CuMnP2O7 (C2), at 300 K by ML-r2SCAN+U -> heat capacity at constant volume (Cv) 2.51 MJ/(m³ K)
LiSeS (Pnma), at 300 K by ML-DFT (r2SCAN) -> heat capacity at constant volume (Cv) 1.90 MJ/(m³ K)